Estimates, from a fitted model

# ML-estimated bulk modulus [gigapascals]
Fe3O0.05C0.95 | 175
BaI2H12O6 | 17.6
La3P2N5O2 | 132
Be0.94Al0.06 | 114
TbBi12Ru4Au | 77
Co0.1Bi1.95Sb0.05Se3 | 37.6
SbVO5 | 53
aluminum monosulfide | 31.9
potassium germanium trichloride | 12.6
Ca4As2Se | 47.6
LaFeAsO0.9F0.1 | 88
TiFe0.95V0.05Co0.25Sb | 130
NH4As4O6Cl | 25.0
TiIn3 | 76
DyCaO3 | 120
HfZrS4 | 36.9
P21/m RbSr2ReN4 | 57
Pnma LaMn0.27Ga0.73O3 | 162
Hf3S | 140
RbZnCl3 | 15.6
CaCd2Au2 | 71
CrN1.5P0.5 | 226
Be3.96Eu0.04Ge2O9H2 | 88
CeIn | 52
Pa-3 MnTe0.2S1.8 | 55
Ge0.13Sn0.87Te | 36.7
Mg0.994Cr0.3Al0.003O5.701 | 32.6
Fe1.74Ga0.26O3 | 207
Nb0.1832Ta0.7328B2 | 312
Sr4TaI3F10 | 31.9
Cc Cu5Ge2O7 | 91
NbV2 | 185